Machine-learning estimates, not calculations

I41/amd YSi2(001) on R-3 Pd20Te7(01-12); ML-estimated r2SCAN+rVV10; work of separation W_sep: 2.86 J/m²
monoclinic Hf2Te(100)/WC-type ZrTe(11-20); ML-estimated r2SCAN+rVV10; work of separation W_sep: 1.43 J/m²
cubic YSb(100)/tetragonal Ba2Nb5O9(001); ML-estimated r2SCAN+rVV10; work of separation W_sep: 1.34 J/m²
tetragonal Ba2CaWO6(110)/cubic SrS(100); ML-estimated r2SCAN+rVV10; work of separation W_sep: 1.32 J/m²